Rough figures, taken from calculations and perturbed at random.

If approximate hybrid DFT (HSE06) is used for the interface of Al$_{0.25}$Ga$_{0.75}$N grown on (0001) GaN, the resulting ΔE$_v$ (Al$_{0.25}$Ga$_{0.75}$N relative to GaN) is -0.2 eV.
With the approximate DFT (r2SCAN) functional, the ΔE$_v$ (In$_{0.5}$Ga$_{0.5}$As relative to InP) for the interface of In0.5Ga0.5As on InP(001) works out to 0.19 eV.
Approximate DFT (r2SCAN) puts the ΔE$_v$ (Al$_{0.25}$Ga$_{0.75}$N relative to GaN) for the interface of Al$_{0.25}$Ga$_{0.75}$N grown on (0001) GaN at about -0.22 eV.
Within the approximate hybrid DFT (HSE06) approximation, the ΔE$_v$ (Al$_{0.25}$Ga$_{0.75}$As relative to GaAs) for the interface of Al$_{0.25}$Ga$_{0.75}$As grown on (001) GaAs takes the value -0.27 eV.
Within approximate hybrid DFT (HSE06), the ΔE$_v$ (Si$_{0.75}$Ge$_{0.25}$ relative to Si) for the Si$_{0.75}$Ge$_{0.25}$/Si(110) interface (remark: the alloy is an ordered stand-in) comes to about 0.26 eV.
With the approximate DFT (r2SCAN) functional, the ΔE$_v$ (In$_{0.5}$Al$_{0.5}$As relative to In$_{0.5}$Ga$_{0.5}$As) for the interface of In$_{0.5}$Al$_{0.5}$As grown on (001) In$_{0.5}$Ga$_{0.5}$As works out to 0.0 eV.
In this work, the ΔE$_v$ (Ge relative to Si) for the interface of Ge on Si(111) at the approximate DFT (r2SCAN) level is about 0.91 eV.
Q: What is the approximate DFT (r2SCAN) ΔE$_v$ (GaAs relative to Ge) for the GaAs/Ge(001) interface? A: -0.81 eV.
